# Surrogate-model predictions for real and hypothetical materials

[an ML model of a learned potential] melt-quenched amorphous Se56Ge29Sb15: density = 4.74 g/cm³
[an ML model of a learned potential] amorphous As41Se44S15: density = 3.95 g/cm³
[an ML model of a learned potential] melt-quenched amorphous Ge83As17: density = 4.90 g/cm³
[an ML model of a learned potential] melt-quenched amorphous SrO/Ta2O5-doped SiO2 (7.4 mol% SrO and 5.3 mol% Ta2O5): density = 2.86 g/cm³
[an ML model of a learned potential] melt-quenched amorphous SiO2-Al2O3-MgO-TiO2 (molar ratio 46.1:21.2:18.2:14.5): density = 2.66 g/cm³
[an ML model of a learned potential] melt-quenched amorphous S42As41Al17: density = 3.25 g/cm³
[an ML model of a learned potential] melt-quenched amorphous Te30S29Sb26Ge15: density = 4.82 g/cm³
[an ML model of a learned potential] melt-quenched amorphous SiO2-Al2O3-SrO (molar ratio 67.4:12.4:20.2): density = 2.76 g/cm³
[an ML model of a learned potential] melt-quenched amorphous Si0.49Mg0.44La0.07O1.09N0.29: density = 3.12 g/cm³
[an ML model of a learned potential] melt-quenched amorphous SiO2-SrO-Al2O3 (molar ratio 45.7:40:14.3): density = 3.28 g/cm³
[an ML model of a learned potential] melt-quenched amorphous Si0.62Al0.32Sr0.06O1.27N0.34: density = 2.74 g/cm³
[an ML model of a learned potential] melt-quenched amorphous Se60Sb25Ga15: density = 5.06 g/cm³
[an ML model of a learned potential] melt-quenched amorphous Si50Se33Sb17: density = 3.83 g/cm³
[an ML model of a learned potential] melt-quenched amorphous Te36Si29Ge16Ga10Se9: density = 4.46 g/cm³
[an ML model of a learned potential] melt-quenched amorphous Sc0.59Y0.32Ta0.09O1.32N0.18: density = 4.73 g/cm³
[an ML model of a learned potential] melt-quenched amorphous Te58As26Ge16: density = 5.22 g/cm³
[an ML model of a learned potential] melt-quenched amorphous Al2O3-Y2O3-Ga2O3-MgO (molar ratio 49.5:30.1:14.6:5.8): density = 3.92 g/cm³
[an ML model of a learned potential] melt-quenched amorphous Si0.79Sc0.21O0.95N0.63: density = 2.86 g/cm³
[an ML model of a learned potential] amorphous Al59Si32Sr9 oxynitride with 23% N: density = 3.00 g/cm³
[an ML model of a learned potential] amorphous Ge86Sc14 oxynitride with 32% N: density = 3.90 g/cm³
[an ML model of a learned potential] amorphous As45Ta39Al16 oxynitride with 24% N: density = 5.40 g/cm³
[an ML model of a learned potential] melt-quenched amorphous Si0.74Ta0.26O1.22N0.6: density = 4.03 g/cm³
[an ML model of a learned potential] amorphous Si18Se12Te70: density = 4.77 g/cm³
[an ML model of a learned potential] melt-quenched amorphous Te37Ge31Se24S8: density = 4.63 g/cm³